orthorhombic Mg6RhBi2 in Immm | ML-r²SCAN | resistivity at 300 K: 54 μΩ cm
tetragonal CdIn in P4/nmm | ML-PBEsol + SOC | resistivity at 300 K: 9.7 μΩ cm